Rough figures, taken from calculations and perturbed at random

{"formula": "fcc nickel", "case": "V_Ni-mediated W_Ni diffusion", "xc": "approximate DFT (r2SCAN)", "three-dimensional migration energy [eV]": 1.76}
{"formula": "monoclinic hafnium oxide", "case": "Zr on the Hf site adjacent to Ta on the Hf site (ZrHf–TaHf)", "xc": "approximate hybrid DFT (HSE06)", "binding energy (Ta_Hf^{+} + Zr_Hf^{0} ⇌ (Ta_Hf–Zr_Hf)^{+}, positive = bound) [eV]": 0.45}
{"formula": "theta-alumina", "case": "H at an interstitial site adjacent to a vacancy on the Al sublattice (H_i–V_Al)", "xc": "approximate hybrid DFT (HSE06)", "binding energy (neutral pair from neutral constituents, positive = bound) [eV]": 5.84}
{"formula": "zincblende boron arsenide", "case": "C on the As site adjacent to Be on the B site (CAs–BeB)", "xc": "approximate hybrid DFT (HSE06)", "remark": "Be_B–C_As(0) may not be converged", "(-/0) CTL below the CBM [eV]": 1.5}
{"formula": "zincblende gallium antimonide", "case": "vacancy on the Ga sublattice adjacent to Si on the Sb site (VGa–SiSb)", "xc": "approximate hybrid DFT (HSE06)", "remark": "Si_Sb–v_Ga can rearrange into a lower defect", "binding energy (neutral pair from neutral constituents, positive = bound) [eV]": -0.05}
{"formula": "2H-molybdenum disulfide", "case": "Ti on the Mo site adjacent to C on the S site (TiMo–CS)", "xc": "approximate hybrid DFT (HSE06)", "binding energy (C_S^{0} + Ti_Mo^{-} ⇌ (C_S–Ti_Mo)^{-}, positive = bound) [eV]": 0.34}
{"formula": "4H-silicon carbide", "case": "C-on-Si antisite adjacent to As on the Si site (CSi–AsSi)", "xc": "approximate hybrid DFT (HSE06)", "remark": "at or just beyond a band edge in HSE06", "(-/+) CTL below the CBM [eV]": 0.32}
{"formula": "h-BN", "sg": "P63/mmc", "case": "vacancy of N next to interstitial H", "xc": "approximate hybrid DFT (HSE06)", "binding energy (neutral pair from neutral constituents, positive = bound) [eV]": 4.58}
{"formula": "wurtzite gallium nitride", "sg": "P6_3mc, no. 186", "case": "C on the Ga site adjacent to C on the Ga site (CGa–CGa)", "xc": "approximate hybrid DFT (HSE06)", "binding energy (neutral pair from neutral constituents, positive = bound) [eV]": 2.01}
{"formula": "rhombohedral lanthanum aluminate", "case": "Sr on the La site adjacent to Mg on the Al site (SrLa–MgAl)", "xc": "approximate hybrid DFT (HSE06)", "remark": "the host may rearrange around Mg_Al–Sr_La(+2); the host may rearrange around Mg_Al–Sr_La(+1)", "(+/2+) CTL below the CBM [eV]": 5.13}
{"formula": "quartz (silica)", "sg": "P3_221, no. 154", "case": "Ge on the Si site adjacent to C on the O site (GeSi–CO)", "xc": "approximate hybrid DFT (HSE06)", "remark": "C_O–Ge_Si can rearrange into a lower defect", "binding energy (C_O^{2-} + Ge_Si^{0} ⇌ (C_O–Ge_Si)^{2-}, positive = bound) [eV]": 0.87}
{"formula": "bixbyite indium oxide", "case": "H at an interstitial site adjacent to N on the O site (H_i–N_O)", "xc": "approximate hybrid DFT (HSE06)", "remark": "N_O–H_i(+6) is lower with its parts further apart; N_O–H_i(+6) may not be converged; the host may rearrange around N_O–H_i(+6); N_O(+5) may not be converged", "binding energy (N_O^{5+} + H_i^{+} ⇌ (N_O–H_i)^{6+}, positive = bound) [eV]": -1.3}